Machine-learning estimates, not calculations

Compound & Theory & Remark & Interfacial work of separation [J/m^2] \\
\hline
Ce(001) bonded to Ta-terminated Ta$_{2}$N(0001) & ML-r2SCAN+rVV10 & this method has passed no lab check, and failed one on pairs that react & 3.52 \\
film of NiSi(011) on Nb(100) & ML-r2SCAN+rVV10 & - & 4.35 \\
film of Ni$_{3}$Sn$_{4}$(100) on Ru(0001) & ML-r2SCAN+rVV10 & - & 3.17 \\
film of YF$_{3}$(101) on NdNbO$_{4}$(22$\bar{1}$) & ML-r2SCAN+rVV10 & - & 1.36 \\
film of IrGe(001) on Ag(111) & ML-r2SCAN+rVV10 & - & 2.06 \\
Fddd Sc2S3(001) on R-3m RbTbSe2(10-14) & ML-r2SCAN+rVV10 & - & 0.59 \\
film of TaP(103) on Mo$_{3}$Ga(100) & ML-r2SCAN+rVV10 & - & 3.19 \\
film of hexagonal BN(0001) on InGaSb$_{2}$(001) [zincblende (100)] & ML-r2SCAN+rVV10 & - & 0.3 \\